Estimates, from a fitted model

# ML-estimated high-frequency dielectric constant; ML-estimated Young's modulus [GPa]; ML-estimated band gap [electron volts]; ML-estimated formation enthalpy [eV/atom]
Al₂NiSe₄: 6.8 55 1.3 -0.88
BaZnTeSe: 6.6 54 2.0 -1.43
Sr₇BiO₁₂: 3.66 110 2.3 -2.45
NaSe₃: 6.5 24 1.7 -0.48
Ba0.05Ca3.3Pr0.66Bi3: 12.8 58 0.29 -1.02
orthorhombic BaTeS₄ (Pbcn, No. 60): 5.6 32 2.2 -0.86
Br₃Rh: 6.1 35 1.5 -0.59
CuGa₁.₈₇In₀.₁₃S₄: 6.2 74 1.9 -0.80
Cs₂Al₂Sb₂S₇: 4.65 24 2.8 -1.07
Al₀.₆InB₁.₄As₃: 10.8 120 1.2 -0.11
NiAl₂S₄: 6.0 76 1.5 -1.13
TlGaSe1.8Te0.2: 8.2 37 1.7 -0.60
Na₅CaMg₂SiAs₅: 7.1 56 1.5 -0.70
Na₂CrFeGeF₁₂: 2.05 56 3.2 -2.79
Li₄YCoSi₆O₁₇: 2.64 120 4.1 -2.95
Sc₃Al₂F₁₅: 1.95 130 9.7 -4.10
S₀.₁₇Te₀.₈₃O₂: 4.43 54 3.7 -1.19
SeTiNb₂O₁₀: 4.42 120 3.2 -2.31
CaFe₄P₁₂: 19.3 270 0.25 -0.53
cubic BaCu₃Ti₄O₁₂ (Im3̄, No. 204): 6.3 250 1.7 -2.60
Pr₃Mn₂SbMo₃O₁₅: 4.90 130 1.5 -2.59
CoSnO₃: 4.06 190 2.3 -1.69
In₂CuIr₂S₇: 9.6 100 1.1 -0.59
ordered ZnSnSb₁.₅P₀.₅: 14.5 69 0.54 -0.15
BaSbSe₃: 8.6 38 1.4 -1.11
Tb(CuS)3: 8.4 90 1.6 -1.04
SiBi4Se8: 16.8 45 0.53 -0.34
Cs₂CuI₄: 3.61 12 2.1 -1.18
MgCu₂SnSe₄: 7.9 56 1.2 -0.62
tetragonal Sm₂ZnO₄ (I4/mmm, No. 139): 4.21 160 4.2 -3.19
MgSn₂S₄: 7.1 49 1.5 -0.82
S₄Bi₂Ge₂Se: 13.5 52 1.1 -0.38